README: all listed values are machine-learned estimates of what the stated method would give and should not be cited as calculations or measurements. Some random noise has been added.

Estimated r2SCAN+rVV10 relaxed work of separation for the Ba (110)-on-Ni2Si (100) interface carrying 7.7e14 atoms/cm² of chlorine (remark: this method has passed no lab check, and failed one on pairs that react): about 2.06 J/m².
For a single gallium atom replacing Si at the buried interface of TiAl2-covered Si (111) (remark: an idealized interface), we find the estimated r2SCAN interfacial segregation energy to be -1.2 eV.
In the case of the tin-fluorine pair (Sn_Si–F_Si) in diamond cubic Si (Fd-3m), the E_bind for neutral pair from neutral constituents (isolated defects minus complex) from estimated HSE06 is about 1.5 eV.
If estimated HSE06 is used for the N-S pair (N(i)–S(O)) in ferroelectric orthorhombic hafnia, the resulting E_bind for neutral defects (energy cost of separating the pair) is 0.8 eV.
For W (110) in contact with Pd2Si (11-21) across an interface containing boron at 1.9 atoms per nm² (remark: this method has passed no lab check, and failed one on pairs that react), we find the estimated r2SCAN+rVV10 relaxed work of separation to be about 3.88 J/m².
For Tl (0001) bonded to O-terminated PtCoO2 (0001) with titanium at 1.00 monolayer coverage in between (remark: not checked against measurements), estimated r2SCAN gives the relaxed interfacial work of separation as 1.13 J/m².
